Approximate values: calculated results with some random noise added.

In this work, the metastable (0/−) thermodynamic transition level above the valence band edge for the As–vacancy complex (As_Te–V_Cd) in cadmium telluride (remark: the host may rearrange around As_Te–v_Cd(0); the host may rearrange around As_Te–v_Cd(-1); As_Te–v_Cd can rearrange into a lower defect) at the approximate r2SCAN level is about 0.4 eV.
Within the approximate HSE06 approximation, the (+/0) thermodynamic transition level below the conduction band edge for the Ge–P complex (Ge_C–P_C) in carbon (Fd-3m, No. 227) takes the value about 1.25 eV.
If you need the pairing energy for n-type limit, EF = Ec (isolated defects minus complex) for the N–N complex (N_S–N_S) in 2H-tungsten disulfide (remark: N_S–N_S(-2) has its parts in two layers), approximate HSE06 gives -0.27 eV.
The approximate r2SCAN result for the rigid work of separation of a crystalline Ta3AlN4/a-ZrO2 gate stack, with 2 O/nm² at the interface (remark: a learned potential made the glass) is about 2.83 J/m².
The ideal work of separation that approximate r2SCAN+rVV10 assigns to an orthorhombic Sb2S3(101)/rhombohedral KLaS2(10-11) stack is 0.3 J/m².
For a system consisting of the interface of Si0.5Ge0.5 on Si(111) (remark: the alloy is an ordered stand-in), the approximate HSE06 VBO (Si0.5Ge0.5 relative to Si) is 0.6 eV.
